Provenance: each value below was estimated by a machine-learned model emulating the named method, and none was calculated or measured. Some random noise has been added.

When a Ta–S defect pair (Ta_Si–S_i) in β-Si3N4 (P63/m, hexagonal) is treated with surrogate hybrid DFT (HSE06), the complex binding energy (energy cost of separating the pair) for neutral pair from neutral constituents is 4.46 eV.
With the surrogate DFT (r2SCAN) functional, the work of separation for the La(111)-on-B-terminated Ta₂B(001) interface carrying 1.75 ML of oxygen (remark: not checked against measurements) works out to 1.9 J/m².
Property: attachment energy (one extra neutral interstitial joining a neutral cluster, positive if bound); system: a single Be3V defect in diamond cubic Si (Fd-3m) with an extra oxygen atom between lattice sites attached; surrogate hybrid DFT (HSE06) value: 2.7 eV.
Surrogate DFT (r2SCAN) interface segregation energy (referenced to the dopant inside the semiconductor, negative if the best interface site attracts it) for scandium at an interstitial site at an interface site in the TiSi/Ge(110) stack (remark: an idealized interface): -2.18 eV.
Checked the surrogate hybrid DFT (HSE06) pairing energy (neutral pair from neutral constituents, energy released on pairing) for a Na dopant on an Al site adjacent to H in an interstitial position in corundum (Al2O3) and got 6.39 eV.
For a system consisting of one nitrogen atom in place of a host Si atom in the interfacial region of amorphous Si₀.₇Ge₀.₃O₂/Si(001) (remark: an idealized interface; a learned potential made the glass), the surrogate DFT (r2SCAN) interfacial dopant segregation energy is about -2.2 eV.
Checked the surrogate DFT (r2SCAN) segregation energy per atom (most stable interface position minus a position inside the semiconductor) for interstitial chromium at the Si(001) face beneath a layer of Ti₂Cu₃ (remark: an idealized interface) and got -3.2 eV.
For a complex of a substitutional carbon dopant and a boron interstitial in diamond-cubic Ge (Fd3̄m), the complex binding energy (neutral defects, energy cost of separating the pair) at the surrogate hybrid DFT (HSE06) level of theory is 2.7 eV.
The table lists the surrogate DFT (r2SCAN) interface segregation energy for substitutional phosphorus on the Ge site at the boundary between Ge(001) and a film of YSi (CrB type) (remark: an idealized interface) as about -1.93 eV.
Within the surrogate DFT (r2SCAN) approximation, the interface segregation energy for substitutional antimony on the Si site at the interface that Si(110) forms with CuS₂ (remark: an idealized interface) takes the value about -0.7 eV.
This section concerns the Fe_Zn-Vac_Zn complex in ZnGaInO4 (#10, ordered arrangement of the alloy atoms), whose binding energy E_b (neutral defects, energy cost of separating the pair) in surrogate hybrid DFT (HSE06) is about 3.3 eV.
Based on surrogate hybrid DFT (HSE06), the binding energy (positive if they attract) (between neutral defects) for the Al-Be pair (Al_Ge–Be_Si) in zinc-blende Si0.5Ge0.5 (F-43m, No. 216, an ordered alloy) is estimated at 0.4 eV.
[surrogate hybrid DFT (HSE06)] The E_bind (positive means attraction) for neutral pair from neutral constituents for a complex of a substitutional Cr impurity and a substitutional Sr impurity in Ge is 1.70 eV.
The surrogate hybrid DFT (HSE06) functional places the E_b (neutral pair from neutral constituents, positive means attraction) for interstitial vanadium next to interstitial Zr in 2H-WS2 (P63/mmc) at 0.8 eV.
